Within ML-r²SCAN+U, Pt3Si2O13 (P-1) is found to have an εs of 12.2.